Approximate values: calculated results with some random noise added.

Method: approximate hybrid DFT (HSE06); property: association energy (isolated defects minus complex) for neutral pair from neutral constituents; structure: a nearest-neighbor P_Si–S_C pair in 4H-silicon carbide (P63mc); value: about 0.99 eV.
Using approximate hybrid DFT (HSE06), we find that the association energy (isolated defects minus complex) for neutral pair from neutral constituents for a nearest-neighbor Ge_Ga–Sn_Ga pair in β-gallium oxide (C2/m) is about -0.5 eV.
For the association energy (isolated defects minus complex) for neutral pair from neutral constituents for a nearest-neighbor Hf_Al–N_O pair in θ-alumina (C2/m), the approximate hybrid DFT (HSE06) value is 4.04 eV.
As for a nearest-neighbor O_S–O_S pair in 2H-molybdenum disulfide (P63/mmc), the association energy (isolated defects minus complex) for neutral pair from neutral constituents with approximate hybrid DFT (HSE06) comes out at about 0.1 eV.
When Ge on Al's site next to La on Al's site in α-Al2O3 (R-3c) is treated with approximate hybrid DFT (HSE06), the association energy (isolated defects minus complex) for neutral pair from neutral constituents is about 0.71 eV.
The entry for a nearest-neighbor Al_La–Si_La pair in A-lanthanum oxide records the approximate hybrid DFT (HSE06) association energy (isolated defects minus complex) for neutral pair from neutral constituents as -0.2 eV.
Question: For In on Hf's site next to Nb on Hf's site in monoclinic HfO2 (P21/c), what is the association energy (isolated defects minus complex) for neutral pair from neutral constituents in approximate hybrid DFT (HSE06)? Answer: 3.4 eV.
Using approximate hybrid DFT (HSE06), we find that the association energy (isolated defects minus complex) for neutral pair from neutral constituents for a nearest-neighbor F_O–N_O pair in α-quartz silica (P3221) (remark: F_O–N_O(0) has rearranged away from the named sites; the host may rearrange around F_O(0)) is about 5.3 eV.
Approximate hybrid DFT (HSE06) | a nearest-neighbor Pt_Si–Se_Si pair in diamond cubic silicon | association energy (isolated defects minus complex) for neutral pair from neutral constituents | 0.97 eV
For the association energy (isolated defects minus complex) for neutral pair from neutral constituents for a nearest-neighbor In_Ga–O_N pair in wurtzite gallium nitride (P63mc), the approximate hybrid DFT (HSE06) value is 0.2 eV.
